Neural-network predictions for known or invented materials (not simulated directly):

With ML-r2SCAN+rVV10, we obtain for Mg4RbSb2As (space group P4/mmm) a formation energy of -0.66 eV per atom.
Calculations on HfSeO3 (space group Pnma) with ML-r2SCAN+rVV10 yield a formation energy of -2.37 eV per atom.
Calculations on V6Zr3N8 (space group P31m) with ML-DFT-r2SCAN yield a formation energy of -1.44 eV per atom.
With ML-HSEsol, we obtain for Ti4Y3LuO14 (space group R-3m) a formation energy of -3.58 eV per atom.
With ML-DFT-r2SCAN, we obtain for Nb4Na3 (space group R-3m) a formation energy of 0.23 eV per atom.
With ML-DFT-r2SCAN, we obtain for Sr2HF3 (space group Pn-3m) a formation energy of -3.24 eV per atom.
Calculations on AgRh5Sc6 (space group Immm) with ML-DFT-r2SCAN yield a formation energy of -0.91 eV per atom.
Calculations on Mn2Ni5Bi6Ru15 (space group P-3m1) with ML-DFT-HSE06 yield a formation energy of 0.11 eV per atom.
Calculations on Ta3NbGa4Ni4 (space group P63/mmc) with ML-DFT-r2SCAN yield a formation energy of -0.38 eV per atom.
With ML-r2SCAN+U, we obtain for Pa7Cu3O19 (space group P6_3/m) a formation energy of -3.36 eV per atom.
With ML-DFT-r2SCAN, we obtain for Tm2Cu2Si8Ru5Pt2 (space group Amm2) a formation energy of -0.77 eV per atom.
With ML-HSE06+D3, we obtain for RaK6Br8 (space group Fm-3m) a formation energy of -1.98 eV per atom.